Values estimated by a neural network for materials that may not exist.

We ran ML-r2SCAN on Sr2Zn3Sc [Fmmm] and found that its plasma frequency ω_p is 3.0 eV.
When Pt2Co2Zn7 [Imm2] is calculated with ML-r2SCAN, the plasma frequency ω_p is 4.2 eV.
When Ca3Ga5 [Cmcm] is calculated with ML-r2SCAN, the plasma frequency ω_p is 2.9 eV.
When Ba3Ag3In [Cmcm] is calculated with ML-r2SCAN, the plasma frequency ω_p is 2.2 eV.
When Mg4Pd2In [P63/mmc] is calculated with ML-r2SCAN, the plasma frequency ω_p is 5.2 eV.
When Y8Ti3Al2CrCu2 [Cmmm] is calculated with ML-r2SCAN, the plasma frequency ω_p is 1.9 eV.
When CeCu5Au [Pnma] is calculated with ML-r2SCAN, the plasma frequency ω_p is 2.7 eV.
We ran ML-r2SCAN on Mn2Pd3In [Cmmm] and found that its plasma frequency ω_p is 3.6 eV.
We ran ML-r2SCAN on Y2TiRh [Pmc21] and found that its plasma frequency ω_p is 1.8 eV.
When YNi3Sb2 [C2/m] is calculated with ML-r2SCAN, from the Fermi surface, the average unscreened plasma frequency is 2.7 eV.
We ran ML-r2SCAN on Ti2PtIr2MgZn2 [P-4m2] and found that its plasma frequency ω_p is 3.5 eV.
We ran ML-r2SCAN on La2CuCoAs2O2 [P-4m2] and found that its plasma frequency ω_p is 2.9 eV.
We ran ML-r2SCAN on Zn4CrPt2Rh2 [Pm] and found that its plasma frequency ω_p is 3.1 eV.
We ran ML-r2SCAN on Ba8Mg7AlGa16Ag8 [P1] and found that its plasma frequency ω_p is 2.7 eV.
We ran ML-r2SCAN on Zr2ScZn3Cr6 [I-4m2] and found that its plasma frequency ω_p is 2.1 eV.
We ran ML-r2SCAN on ErNbSiOs2S [Pnma] and found that its plasma frequency ω_p is 2.6 eV.
When YZr15Sn4 [P4/mmm] is calculated with ML-r2SCAN, the plasma frequency ω_p is 2.7 eV.
We ran ML-r2SCAN on Al5Co2Cu5Ir12 [Immm] and found that its plasma frequency ω_p is 4.3 eV.
We ran ML-r2SCAN on VFe7Cu8 [P4/m] and found that its plasma frequency ω_p is 4.3 eV.
When Sc4P4Ru5Pt5 [P4/mmm] is calculated with ML-r2SCAN, the plasma frequency ω_p is 2.9 eV.
When CaIr2Ga5 [I4mm] is calculated with ML-r2SCAN, from the Fermi surface, the average unscreened plasma frequency is 4.4 eV.
We ran ML-r2SCAN on Sc3Ti4Zn2Ir3 [R-3m] and found that its plasma frequency ω_p is 2.1 eV.
When LaTiAs2 [R-3m] is calculated with ML-r2SCAN, the plasma frequency ω_p is 3.1 eV.
We ran ML-r2SCAN on Ti3Mn2Al38Au4 [P4/mmm] and found that its plasma frequency ω_p is 3.1 eV.
We ran ML-r2SCAN, from the Fermi surface on CoAg2Cd [Fm-3m] and found that its average unscreened plasma frequency is 5.4 eV.
We ran ML-r2SCAN, from the Fermi surface on V3ZnB8 [P6/mmm] and found that its average unscreened plasma frequency is 3.6 eV.
We ran ML-r2SCAN on VPd5Cu2 [P-3m1] and found that its plasma frequency ω_p is 3.4 eV.
We ran ML-r2SCAN on SrRhCu2 [Pmmn] and found that its plasma frequency ω_p is 3.6 eV.
When Cu4Zn5Si [C2/m] is calculated with ML-r2SCAN, the plasma frequency ω_p is 6.6 eV.
We ran ML-r2SCAN on Ca2ZrCu4Ge4 [Immm] and found that its plasma frequency ω_p is 3.5 eV.
When Nb5GaP2 [I4/mcm] is calculated with ML-r2SCAN, the plasma frequency ω_p is 3.7 eV.
When YAl6In3Pd3 [Fmmm] is calculated with ML-r2SCAN, the plasma frequency ω_p is 4.4 eV.